Surrogate-model predictions for possibly hypothetical materials (not calculations)

SrAl5 in P6/mmm by ML-DFT-r2SCAN => dip position in the reflection spectrum 654 nm